Learned estimates of DFT results for possibly hypothetical materials:

Task: estimate the ML-r²SCAN with HSE06 band edges result for O_F in potassium hexafluoroarsenate (R-3m, no. 166) (remark: further charges may be stable).
Answer: transition level ε(0/-) measured from the VBM 4.83 eV

Task: estimate the ML-r²SCAN with HSE06 band edges result for Ga_Bi in Bi2P4O13 (C2/c, no. 15) (remark: further charges may be stable).
Answer: transition level ε(0/-) measured from the VBM 4.20 eV

Task: estimate the ML-r²SCAN+rVV10 with HSE06 band edges result for Sb_S in ordered SiSe1.5S0.5 (Cm, no. 8) (remark: further charges may be stable).
Answer: transition level ε(0/-) measured from the VBM 1.97 eV

Q: What does ML-hybrid DFT (HSE06) give for Va_Gd in Ag3GdO3 (R-3c, no. 167) (remark: further charges may be stable)?
A: The transition level ε(0/-) measured from the VBM is 0.72 eV.

Task: estimate the ML-DD-RSH-CAM result for Ga_Si in silicon carbide (R3m, no. 160) (remark: further charges may be stable).
Answer: transition level ε(0/-) measured from the VBM 0.50 eV

Q: What does ML-hybrid DFT (HSE06) give for Va_S in LiCuUS3 (Cmcm, no. 63) (remark: further charges may be stable)?
A: The transition level ε(0/-) measured from the VBM is 1.71 eV.

Q: What does ML-r²SCAN with HSE06 band edges give for Mg on Ga's site in Sr2CuGaO3S (P4/nmm) (remark: further charges may be stable)?
A: The transition level ε(0/-) measured from the VBM is 0.13 eV.

Task: estimate the ML-DD-RSH-CAM result for Si_B in silver metaborate (Cc, no. 9) (remark: further charges may be stable).
Answer: transition level ε(0/-) measured from the VBM 2.26 eV

Task: estimate the ML-r²SCAN with HSE06 band edges result for H_i in CuAlSeS (I2_12_12_1, no. 24) (remark: further charges may be stable).
Answer: transition level ε(0/-) measured from the VBM 1.29 eV

Task: estimate the ML-r²SCAN with HSE06 band edges result for Mg_Al in CAS2 (P-1, no. 2) (remark: further charges may be stable).
Answer: transition level ε(0/-) measured from the VBM 2.07 eV

Task: estimate the ML-hybrid DFT (HSE06) result for As_Te in barium ditelluride (I4/mcm, no. 140) (remark: further charges may be stable).
Answer: transition level ε(0/-) measured from the VBM 0.25 eV

Q: What does ML-hybrid DFT (HSE06) give for Va_P in AgB2PO6 (C2/c, no. 15) (remark: further charges may be stable)?
A: The transition level ε(0/-) measured from the VBM is 1.46 eV.

Q: What does ML-r²SCAN with HSE06 band edges give for N_O in AgZn2(HVO4)(VO4) (P-1, no. 2) (remark: further charges may be stable)?
A: The transition level ε(0/-) measured from the VBM is 1.44 eV.

Task: estimate the ML-hybrid DFT (HSE06) result for Sn on As's site in Ba3Sr2Th5As10 (P63/mmc) (remark: further charges may be stable).
Answer: transition level ε(0/-) measured from the VBM 0.36 eV

Task: estimate the ML-hybrid DFT (HSE06) result for Va_O in Sr9Cu2Mn4O14 (C2/m, no. 12) (remark: further charges may be stable).
Answer: transition level ε(0/-) measured from the VBM 2.63 eV

Q: What does ML-r²SCAN with HSE06 band edges give for Zn_N in magnesium cyanamide (P6_3/mmc, no. 194) (remark: further charges may be stable)?
A: The transition level ε(0/-) measured from the VBM is 3.30 eV.

Q: What does ML-hybrid DFT (HSE06) give for P_O in ordered Sr0.5Ca0.5CO3 (Pmc2_1, no. 26) (remark: further charges may be stable)?
A: The transition level ε(0/-) measured from the VBM is 3.45 eV.

Task: estimate the ML-hybrid DFT (HSE06) result for Li_Cd in ordered CdGe0.5Si0.5As2 (I-4, no. 82) (remark: further charges may be stable).
Answer: transition level ε(0/-) measured from the VBM 0.01 eV

Task: estimate the ML-hybrid DFT (HSE06) result for N_S in Ag2HgGeTe3S (C2/c, no. 15) (remark: further charges may be stable).
Answer: transition level ε(0/-) measured from the VBM 0.03 eV

Task: estimate the ML-hybrid DFT (HSE06) result for Gd on Li's site in LiBO2 (I-42d) (remark: further charges may be stable; 4f levels left out).
Answer: transition level ε(0/-) measured from the VBM 7.74 eV

Task: estimate the ML-r²SCAN with HSE06 band edges result for Va_Cu in Ba2Cu2NpS5 (C2/m, no. 12) (remark: further charges may be stable).
Answer: transition level ε(0/-) measured from the VBM 0.14 eV

Task: estimate the ML-DD-RSH-CAM result for N_Se in lanthanum diselenide (P2_1/c, no. 14) (remark: further charges may be stable).
Answer: transition level ε(0/-) measured from the VBM 0.05 eV

Task: estimate the ML-hybrid DFT (HSE06) result for N on S's site in TeS (P1) (remark: further charges may be stable).
Answer: transition level ε(0/-) measured from the VBM 0.46 eV

Task: estimate the ML-hybrid DFT (HSE06) result for a vanadium atom occupying a Pr lattice site in PrOS (Cmce, no. 64) (remark: further charges may be stable; 4f levels left out).
Answer: transition level ε(0/-) measured from the VBM 1.04 eV

Q: What does ML-hybrid DFT (HSE06) give for Ge_As in CaAs2O6 (P-31m, no. 162) (remark: further charges may be stable)?
A: The transition level ε(0/-) measured from the VBM is 1.16 eV.

Task: estimate the ML-DD-RSH-CAM result for O_F in PbCl2-type calcium fluoride (remark: further charges may be stable).
Answer: transition level ε(0/-) measured from the VBM 6.82 eV

Q: What does ML-hybrid DFT (HSE06) give for In_Cd in ordered Cd0.5Zn0.5Te (I-42d, no. 122) (remark: further charges may be stable)?
A: The transition level ε(0/-) measured from the VBM is 1.82 eV.

Q: What does ML-r²SCAN+rVV10 with HSE06 band edges give for H on S's site in NbS4 (C2/c) (remark: further charges may be stable)?
A: The transition level ε(0/-) measured from the VBM is 0.54 eV.

Task: estimate the ML-DD-RSH-CAM result for Ag on Te's site in TmAgTe2 (P-421m) (remark: further charges may be stable; 4f levels left out).
Answer: transition level ε(0/-) measured from the VBM 1.22 eV

Task: estimate the ML-r²SCAN with HSE06 band edges result for Li on Hg's site in SrHg2O2Cl2 (P21/c) (remark: further charges may be stable).
Answer: transition level ε(0/-) measured from the VBM 1.27 eV

Task: estimate the ML-hybrid DFT (HSE06) result for N_O in ordered Al1.5Ga0.5O3 (Pnma, no. 62) (remark: further charges may be stable).
Answer: transition level ε(0/-) measured from the VBM 2.41 eV

Q: What does ML-r²SCAN+rVV10 with HSE06 band edges give for S on Sb's site in ScSbS3 (Pnma) (remark: further charges may be stable)?
A: The transition level ε(0/-) measured from the VBM is 0.76 eV.